A fitted model's guesses for known or invented materials:

Calculations on K2Zn2SbAs (#187) with ML-r2SCAN+rVV10 yield an effective mass of holes of 0.289 m₀.

Calculations on the SrCa3Bi2(100) surface (#12) with ML-r²SCAN yield a work function Φ of 2.59 eV.

With ML-r²SCAN, we obtain for Fe5Ni6Ge (P4/mmm) a predicted energy band gap of 0.00 eV.

Calculations on a-S-Te-As-Ga (26 at.% Te, 22 at.% As and 16 at.% Ga, balance S) with ML-r2SCAN+D3 (remark: a learned potential made the glass) yield a formation energy per atom (ΔEf) of -0.22 eV atom⁻¹.

Calculations on CaY3Al8 (R3m) with ML-r²SCAN yield a shear modulus of 62 GPa.

Calculations on the Zr2RhB2(100) surface (#128) with ML-r²SCAN yield a surface formation energy of 2.60 J/m².

With ML-r²SCAN, we obtain for TiPd9Bi2 (#123) a B0 of 155 GPa.

Calculations on a neutral Ta vacancy in TaS3 (#11) (tantalum-rich environment) with ML-r2SCAN+rVV10 yield an E_form of 4.94 eV.

Calculations on Tb4Ti3O12 (P-1) (at 300 K) with ML-r²SCAN yield an isotope-pure lattice thermal conductivity (LTC) of 4.1 W/mK.

Calculations on ZrSi on amorphous ZrO2 with 4.5 O/nm² between them with ML-r²SCAN (remark: a learned potential made the glass) yield an unrelaxed work of separation of 3.53 J/m².

Calculations on S on H's site in C12H15N3S (P-1) (in the growth that favours it most) with ML-r2SCAN with HSE06 band edges (remark: further charges may be stable) yield a defect formation energy at mid-gap of 1.62 eV.

With ML-HSE, we obtain for HgW4S8 (#38) a predicted energy band gap of 1.30 eV.